# Properties predicted by machine learning

orthorhombic cesium sodium hafnium oxide (Cs2Na2HfO4) in #72 by ML-HSE -> predicted E_g (with SOC) 4.88 eV